Values estimated by a neural network for materials that may not exist:

Crystal & Symmetry & Case & Functional & Remark & Result \\
\hline
Ca5Mn2O12 & C2/m & - & ML-r2SCAN & - & predicted band-gap energy 0.03 eV \\
La5Al5Sn & P-6m2 & - & ML-r2SCAN & - & electrical resistivity at 300 K 112 μΩ-cm \\
Mg$_9$AgIn$_2$ & P4/mmm & - & ML-r2SCAN & - & rigidity modulus 22.6 GPa \\
Th$_4$PdAg & I422 & (0 0 1)-oriented surface & ML-r2SCAN & - & WF 3.52 eV \\
CaAs$_2$S$_2$F$_4$ & I4/mmm & - & ML-r2SCAN & - & high-frequency dielectric constant ε$_∞$ (r2SCAN) 6.38 \\
GaP$_{0.4375}$As$_{0.5625}$–AlP heterointerface on GaAs(110) & - & - & ML-HSE06 + spin-orbit coupling & this method failed a lab check & E$_v$(GaAs$_{0.5625}$P$_{0.4375}$) - E$_v$(AlP) 0.80 eV \\
amorphous Si87Sc13 oxynitride with 12% N & - & - & an ML model of a learned potential & - & volumetric mass density 2.46 g/cc \\
ZrBi & Fm$\bar{3}$m & (1 0 0)-oriented surface & ML-r2SCAN & - & WF 3.98 eV \\
LaMg$_3$(100) deposited on In$_4$Sn$_3$O$_{12}$(001) & - & - & ML-r²SCAN+rVV10 & this method failed a lab check & ideal work of separation (W$_{sep}$) 3.69 J/m2 \\
HfSn contact on H-terminated diamond(001) & - & - & ML-r²SCAN with HSE06 band edges & this method failed a lab check & n-SBH 4.88 eV \\
InNb$_3$O$_6$ & P2$_1$/c & - & ML-r2SCAN & - & predicted band-gap energy 0.00 eV \\
In$_{0.4375}$Ga$_{0.5625}$As$_{0.9375}$Sb$_{0.0625}$–Al$_{0.5}$In$_{0.5}$As heterointerface on In$_{0.5625}$Al$_{0.4375}$As(110) & - & - & ML-HSE06 + spin-orbit coupling & this method failed a lab check & E$_v$(In$_{0.4375}$Ga$_{0.5625}$As$_{0.9375}$Sb$_{0.0625}$) - E$_v$(In$_{0.5}$Al$_{0.5}$As) 0.36 eV \\
InGe$_3$N$_5$ & P2$_1$2$_1$2$_1$ & tin incorporated on the indium sublattice & ML-r²SCAN with HSE06 band edges & further charges may be stable & (+/0) CTL above the VBM 2.80 eV \\
rhombohedral MoB2-type MoB$_2$(01$\bar{1}$2) covered by Pb(111) & - & - & ML-r²SCAN+rVV10 & this method failed a lab check & separation work 1.94 J/m2 \\
V4GaC3 & P63/mmc & - & ML-r²SCAN, quasi-harmonic to first order & - & r²SCAN orientation-averaged coefficient of linear thermal expansion at room temperature 6.9 ×10⁻⁶ K⁻¹ \\
Sr$_3$ScInSb$_4$ & Pmn2$_1$ & - & ML-r2SCAN & - & effective mass of electrons 0.59 m_e \\
Sr5Dy2W3O17 & Cc & - & ML-HSE06 & 4f levels left out & predicted band-gap energy 4.31 eV \\
amorphous Hf65B35 oxide & - & - & ML-r²SCAN+rVV10 & a learned potential made the glass & volumetric mass density 7.36 g/cc \\
FrNb3Br3Cl4 & P-31c & - & ML-r²SCAN+U+rVV10 & - & hole effective mass m$_h$* 5.5 m_e \\
Pm-3m SrZrO3(100) on Pm-3m BaSnO3(100), fit 3 & - & - & ML-r²SCAN+rVV10 & this method failed a lab check & ideal work of separation (W$_{sep}$) 3.06 J/m2 \\
Ca$_2$MnP$_2$ & Ibam & - & ML-r2SCAN & - & effective mass of electrons 0.74 m_e \\
β-Al1.25Ga0.75O3/β-In0.25Ga1.75O3 on β-Al0.75Ga1.25O3(010) & - & - & an ML model of a dielectric-dependent hybrid + spin-orbit coupling & this method failed a lab check & E$_c$(β-In$_{0.25}$Ga$_{1.75}$O$_3$) - E$_c$(β-Al$_{1.25}$Ga$_{0.75}$O$_3$) -1.63 eV \\
Be4GeN4 & P63mc & (21-30) surface & ML-r2SCAN & - & γ$_{surf}$ 1.94 J/m2 \\
KTlIn2At4 & P2/m & - & ML-r²SCAN+rVV10 & - & effective mass of electrons 0.250 m_e \\
BeGeP2 & I-42d & P vacancy & ML-r²SCAN with HSE06 band edges & further charges may be stable & (0/−) CTL above the VBM 1.09 eV \\
Si$_{0.64}$La$_{0.36}$O$_{0.891}$N$_{0.619}$ glass & - & - & ML-r²SCAN+rVV10 & a learned potential made the glass & volumetric mass density 4.39 g/cc \\
YCuZn$_2$Te$_4$ & R3m & neutral vacancy on the tellurium sublattice, μ_Te at the Te-rich limit & ML-r²SCAN+rVV10 & - & formation energy E$_f$ 2.98 eV \\
P & Cmce & dilute limit of Si doping & ML-r²SCAN+rVV10 & - & impurity solution energy relative to its pure element 0.72 eV \\
HfTa$_5$B$_4$ & P4/m & (2 1 1)-oriented surface & ML-r2SCAN & - & γ$_{surf}$ 3.23 J/m2 \\
MgHfS$_3$ & R$\bar{3}$ & - & ML-r²SCAN+rVV10 & - & hole effective mass m$_h$* 0.91 m_e \\
MnAu14Al & P4/mmm & - & ML-r2SCAN & - & electrical resistivity at 300 K 9.7 μΩ-cm \\
ordered Ac$_3$MgScTi$_3$In$_{0.5}$Ga$_{0.5}$ & P1 & (0 1 0)-oriented surface & ML-RPBE & - & energy of adsorption of CO (GGA-RPBE) -2.36 eV \\